Estimated by a model fitted to DFT

1. SrBi2Ta2O9(100) grown on ZnAl2Se4(100): ML-predicted r²SCAN+rVV10 work of separation W_sep 1.1 J/m2
2. Bi4O7(010) grown on TlErS2(0001): ML-predicted r²SCAN+rVV10 work of separation W_sep 0.6 J/m2
3. YN(100) grown on Cs2O(0001): ML-predicted r²SCAN+rVV10 work of separation W_sep 0.3 J/m2
4. Pt(111) grown on PdGa(111): ML-predicted r²SCAN+rVV10 work of separation W_sep 3.3 J/m2
5. I41/amd YSi2(001) on Pnma SrSnO3(010): ML-predicted r²SCAN+rVV10 (remark: this method failed a lab check: work of separation) work of separation W_sep 2.1 J/m2
6. HfSiS(001) grown on V2GaC(0001): ML-predicted r²SCAN+rVV10 work of separation W_sep 2.9 J/m2
7. TiTe2(0001) grown on Cu2O(111): ML-predicted r²SCAN+rVV10 (remark: this method failed a lab check: work of separation) work of separation W_sep 0.8 J/m2
8. InBi(102) grown on SrIn2O4(100): ML-predicted r²SCAN+rVV10 (remark: this method failed a lab check: work of separation) work of separation W_sep 1 J/m2